Machine-learning estimates for materials that may not exist (not calculations).

With ML-r2SCAN, we obtain for the Hf<sub>3</sub>HgN(112) surface [Cmcm] a surface energy of 1.9 J/m2. Calculations on the Ca<sub>7</sub>YSi<sub>21</sub>Ge<sub>3</sub>Rh<sub>8</sub>(0001) surface [P-3m1] with ML-r2SCAN yield a surface energy of 1.1 J/m2. With ML-r2SCAN, we obtain for the Ti<sub>6</sub>NbBi(120) surface [Amm2] a surface energy of 1.6 J/m2. Calculations on the Mn<sub>3</sub>Li<sub>4</sub>(20-21) surface [P6<sub>3</sub>/mmc] with ML-PBEsol yield a surface energy of 0.9 J/m2. With ML-r²SCAN+rVV10, we obtain for the Zn<sub>3</sub>H<sub>36</sub>C<sub>22</sub>(100) surface [P2<sub>1</sub>/c] a surface energy of 0.1 J/m2. Calculations on the (041) surface of Pd3Zn2 [Cmmm] with ML-r2SCAN yield a surface energy of 1.5 J/m2. Calculations on the Nb<sub>4</sub>CAs<sub>3</sub>(11-23) surface [P6<sub>3</sub>/mmc] with ML-PBEsol yield a surface energy of 2.3 J/m2. With ML-r2SCAN, we obtain for the Y<sub>2</sub>Ga<sub>16</sub>In(01-11) surface [R3m] a surface energy of 0.6 J/m2. With ML-r2SCAN, we obtain for the Ca<sub>21</sub>Gd<sub>2</sub>O<sub>24</sub>(210) surface [P4<sub>2</sub>/mmc] a surface energy of 1.1 J/m2. Calculations on the CdScInS<sub>4</sub>(121) surface [Imma] with ML-r²SCAN+rVV10 yield a surface energy of 0.7 J/m2. Calculations on the ZrPt<sub>2</sub>(001) surface [I4/mmm] with ML-r2SCAN yield a surface energy of 1.7 J/m2. Calculations on the (100) surface of Sc<sub>2</sub>(SO<sub>3</sub>)<sub>2</sub>(SO<sub>4</sub>) [P2<sub>1</sub>/c] with ML-r²SCAN+rVV10 yield a surface energy of 0.5 J/m2.